# Machine-learning estimates for materials that may not exist (not first-principles results)

amorphous 34.2Al2O3-30.9MgO-18.8SiO2-16.1TiO2 (mol%) / ML-DFT (r2SCAN) (remark: a learned potential made the glass) / E_form -3.06 eV atom⁻¹
amorphous 60.7Al2O3-17.9Sc2O3-21.4SiO2 (mol%) / ML-DFT (r2SCAN) (remark: a learned potential made the glass) / E_form -3.21 eV atom⁻¹
amorphous 56.1SiO2-24.5Y2O3-19.4Al2O3 (mol%) / ML-DFT (r2SCAN) (remark: a learned potential made the glass) / E_form -3.29 eV atom⁻¹
amorphous As41Se40Te19 / ML-r²SCAN+D3 (remark: a learned potential made the glass) / E_form 0.03 eV atom⁻¹
a-Ge11Te14S75 / ML-r²SCAN+D3 (remark: a learned potential made the glass) / E_form -0.02 eV atom⁻¹
amorphous 49.7SrO-37.3SiO2-13Al2O3 (mol%) / ML-DFT (r2SCAN) (remark: a learned potential made the glass) / E_form -3.18 eV atom⁻¹
a-Si0.86Mg0.14O1.447N0.276 / ML-DFT (r2SCAN) (remark: a learned potential made the glass) / E_form -2.56 eV atom⁻¹
a-Ga7Ge17Se76 / ML-r²SCAN+D3 (remark: a learned potential made the glass) / E_form -0.17 eV atom⁻¹
a-Ga7Ge14Te39Se40 / ML-r²SCAN+D3 (remark: a learned potential made the glass) / E_form -0.10 eV atom⁻¹
amorphous Sb28Se72 / ML-r²SCAN+D3 (remark: a learned potential made the glass) / E_form -0.08 eV atom⁻¹
amorphous 66.3SiO2-12.4Al2O3-21.3MgO (mol%) / ML-DFT (r2SCAN) (remark: a learned potential made the glass) / E_form -2.96 eV atom⁻¹
amorphous 90.7SiO2·9.3Y2O3 / ML-DFT (r2SCAN) (remark: a learned potential made the glass) / E_form -3.05 eV atom⁻¹
a-La0.48Si0.47Ti0.05O1.091N0.446 / ML-DFT (r2SCAN) (remark: a learned potential made the glass) / E_form -2.77 eV atom⁻¹
amorphous Si73Al24Sr3 oxide / ML-DFT (r2SCAN) (remark: a learned potential made the glass) / E_form -2.96 eV atom⁻¹
a-As42S58 / ML-r²SCAN+D3 (remark: a learned potential made the glass) / E_form -0.06 eV atom⁻¹
amorphous 37La2O3-42.5SiO2-20.5Al2O3 (mol%) / ML-DFT (r2SCAN) (remark: a learned potential made the glass) / E_form -3.40 eV atom⁻¹